Estimated by a model fitted to DFT

alpha-gallium mononitride, C_N–Mo_Ga center / ML-HSE / binding energy (positive if they attract) (between neutral defects): 2.73 eV
bixbyite diindium trioxide [Ia-3, #206], Cu_In–Ge_In center / estimated HSE / binding energy (positive if they attract) (Fermi level at the host's own trapped hole's level): -0.13 eV
zinc blende Si0.5Ge0.5, S_Ge–Sc_Ge center, atomically ordered alloy / ML-estimated HSE / binding energy (positive if they attract) (S_Ge(0) + Sc_Ge(-1) → S_Ge–Sc_Ge(-1)): 0.46 eV
wurtzite zinc monoxide [P6_3mc, #186], C_i–Zn_i center / ML-estimated HSE / binding energy (positive if they attract) (C_i(0) + Zn_i(+2) → C_i–Zn_i(+2)): 0.78 eV
hexagonal germanium(IV) oxide, defect pair of substitutional P on the Ge site and vanadium at an interstitial site / ML-estimated HSE / binding energy (positive if they attract) (P_Ge(+1) + vanadium_i(0) → P_Ge–vanadium_i(+1)): 0.83 eV
monoclinic ordered Hf0.5Zr0.5O2 [Pc, #7], Ba_Hf–Li_i center, atomically ordered alloy / ML-estimated HSE / binding energy (positive if they attract) (Ba_Hf(-2) + Li_i(+1) → Ba_Hf–Li_i(-1)): 0.55 eV
4H-carborundum [P6_3mc, #186], Be_Si–Na_C center / ML-predicted HSE / binding energy (positive if they attract) (Fermi level at the valence band's top): 3.52 eV
alpha-quartz silicon(IV) oxide [P3_221, #154], defect pair of substitutional Br on the O site and vanadium at an interstitial site / ML-estimated HSE / binding energy (positive if they attract) (Br_O(-1) + vanadium_i(-1) → Br_O–vanadium_i(-2)): 0.21 eV
orthorhombic hafnium(IV) oxide [Pca2_1, #29], Fe_Hf–N_O center / surrogate HSE / binding energy (positive if they attract) (Fermi level at the host's own trapped hole's level): 0.54 eV
baddeleyite (zirconium(IV) oxide), Mo_Zr–V_O center / ML-HSE / binding energy (positive if they attract) (between neutral defects): 0.82 eV
monoclinic gallium sesquioxide, Cl_O–Na_i center / estimated HSE / binding energy (positive if they attract) (Cl_O(+1) + Na_i(+1) → Cl_O–Na_i(+2)): -0.34 eV
cubic indium monophosphide [F-43m, #216], F_P–Cr_i center / ML-estimated HSE / binding energy (positive if they attract) (F_P(+2) + Cr_i(+1) → F_P–Cr_i(+3)): -0.32 eV